Machine-learning estimates for known or invented materials (not simulated directly):

We ran ML-r2SCAN on the (011) facet of FeLiAsO4 in C222_1 and found that its surface energy γ is 0.55 J/m².

When the (0001) facet of Np3GaLaSe5 in R3m is calculated with ML-r2SCAN, the surface energy γ is 0.54 J/m².